ML estimates for real and hypothetical materials (not calculations).

[ML-r²SCAN] monoclinic AgMg6Sc3 (P21/m): ρ(300 K) = 50 μΩ cm
[ML-r²SCAN] largely disordered CaCd/a-ZrO2, with 4.5 O/nm² at the interface (remark: a learned potential made the glass): rigid work of separation = 3.5 J m-2
[ML-r²SCAN] H-terminated diamond (110) with an Yb3Si5 overlayer: interfacial energy σ = 0.5 J m-2
[ML-r²SCAN+rVV10] amorphous La0.82Ga0.18 (remark: a learned potential made the glass): density = 6.1 g/cm^3
[ML-r²SCAN] amorphous Hf84Cu16 oxide (remark: a learned potential made the glass): static relative permittivity εr = 19
[ML-r²SCAN] amorphous lanthanum silicon titanium oxynitride (La0.61Si0.27Ti0.12O0.919N0.517) (remark: a learned potential made the glass): formation energy E_f = -2.7 eV per atom
[ML-r²SCAN] MoNi14Ga (P4/mmm): Drude plasma frequency = 2.8 eV
[ML-r²SCAN] hexagonal Nb (niobium) (P63/mmc), isolated Al solute atom: solution energy relative to the elemental solute = -0.9 eV
[ML-HSE06 with spin–orbit coupling] In0.5625Al0.0625Ga0.375As/In0.9375Ga0.0625As0.25P0.75 on InP(001) (remark: this method failed a lab check): valence band discontinuity ΔEv (positive if higher in In0.5625Al0.0625Ga0.375As) = 0.3 eV
[ML-r²SCAN+rVV10 with HSE06 band edges] orthorhombic ZnV4CaSe8 (Imm2), native selenium interstitial (remark: further charges may be stable): transition level ε(+/0) measured from the VBM = 0.5 eV
[ML-r²SCAN with hybrid band edges] a-AlSmO3 on monolayer MoS2 (remark: a learned potential made the glass; this method failed a lab check; 4f levels left out): electron barrier height = 3.2 eV
[ML-r²SCAN] monoclinic ordered Nb3.5Ta0.5TiN5 (P2/m), (2 0 1)-oriented surface: surface energy = 1.6 J m-2